These calculated values have been blurred a little, so none is exact

approximate HSE06 gives the Mg(Si)–Zr(Si) pair in low quartz (silica) an association energy for (Mg(Si)–Zr(Si))′′ formed from Mg(Si)′′ + Zr(Si)× (positive means attraction) of -0.23 eV.

approximate HSE06 predicts that the Te(Si)–H(i) pair in silicon has an association energy for neutral pair from neutral constituents (positive means attraction) of 1.87 eV.

approximate HSE06 predicts that Hf on Zr's site next to Mg on Zr's site in monoclinic ZrO2 in P21/c has an association energy for (Hf(Zr)–Mg(Zr))′′ formed from Hf(Zr)× + Mg(Zr)′′ (positive means attraction) of -0.36 eV.

approximate HSE06 predicts that the Lu(Hf)–Cu(i) pair in monoclinic hafnia in P21/c has an association energy for neutral pair from neutral constituents (positive means attraction) of 4.94 eV.

approximate HSE06 predicts that the C(O)–Si(Ga) pair in β-gallium(III) oxide (remark: C_O–Si_Ga(+5) may not be converged) has an association energy for (C(O)–Si(Ga))••••• formed from C(O)•••• + Si(Ga)• (positive means attraction) of -1.16 eV.

approximate HSE06 gives the Ga(Sn)–Zn(Sn) pair in cassiterite (tin dioxide) (remark: the host may rearrange around Ga_Sn–Zn_Sn(0)) an association energy for (Ga(Sn)–Zn(Sn))× formed from Ga(Sn)× + Zn(Sn)× (positive means attraction) of 0.96 eV.

approximate HSE06 predicts that As on N's site next to Mg on Ga's site in wurtzite GaN in P63mc (remark: As_N–Mg_Ga can rearrange into a lower defect) has an association energy for neutral pair from neutral constituents (positive means attraction) of 0.94 eV.

approximate HSE06 predicts that the F(C)–Sc(Si) pair in 4H-silicon carbide in P63mc has an association energy for neutral pair from neutral constituents (positive means attraction) of 4.65 eV.

approximate HSE06 gives the S(C)–S(C) pair in cubic diamond (carbon) an association energy for (S(C)–S(C))′ formed from S(C)′ + S(C)× (positive means attraction) of 2.83 eV.

approximate HSE06 gives the Ga(Cd)–H(i) pair in cadmium telluride an association energy for neutral pair from neutral constituents (positive means attraction) of 1.8 eV.

approximate HSE06 predicts that the Ta(Hf)–V(Hf) pair in ordered Hf0.5Zr0.5O2 in Pc (an ordered alloy) (remark: v_Hf can rearrange into a lower defect) has an association energy for (Ta(Hf)–V(Hf))′ formed from Ta(Hf)• + V(Hf)′′ (positive means attraction) of 0.75 eV.

approximate HSE06 gives the Zr(La)–V(O) pair in hexagonal lanthana an association energy for (Zr(La)–V(O))•• formed from Zr(La)• + V(O)• (positive means attraction) of 0.08 eV.

approximate HSE06 predicts that the Ge(Al)–N(i) pair in aluminum nitride has an association energy for (Ge(Al)–N(i))× formed from Ge(Al)• + N(i)′ (positive means attraction) of 0.63 eV.

approximate HSE06 gives F on O's site next to F on O's site in ZrSiO4 in I41/amd an association energy for (F(O)–F(O))•• formed from F(O)• + F(O)• (positive means attraction) of -0.33 eV.

approximate HSE06 predicts that N on Se's site next to Nb on W's site in 2H-WSe2 in P63/mmc has an association energy for (N(Se)–Nb(W))′′ formed from N(Se)′ + Nb(W)′ (positive means attraction) of -0.57 eV.

approximate HSE06 predicts that the V(Ga)–V(O) pair in IGZO in P2/m (an ordered alloy) (remark: v_Ga can rearrange into a lower defect) has an association energy for n-type limit, E_F = E_c (positive means attraction) of 1.82 eV.

approximate HSE06 gives the V(Se)–H(i) pair in zinc selenide an association energy for (V(Se)–H(i))• formed from V(Se)× + H(i)• (positive means attraction) of 2.48 eV.

approximate HSE06 predicts that the Be(Al)–Te(As) pair in aluminum arsenide has an association energy for n-type limit, E_F = E_c (positive means attraction) of 0.64 eV.

approximate HSE06 predicts that the Mg(Ti)–Nb(Ti) pair in antiferrodistortive STO (remark: sensitive to the host's soft mode; the perfect host can distort, which the reference lacks; the host may rearrange around Mg_Ti–Nb_Ti(+1); the host may rearrange around Mg_Ti(0)) has an association energy for (Mg(Ti)–Nb(Ti))• formed from Mg(Ti)× + Nb(Ti)• (positive means attraction) of 0.2 eV.